the orthorhombic CsPbBr3(010)/tetragonal CuGaSe2(101) interface was studied in ML-r2SCAN+rVV10 with HSE06 band edges, where its valence offset (film less substrate) equals -0.49 eV.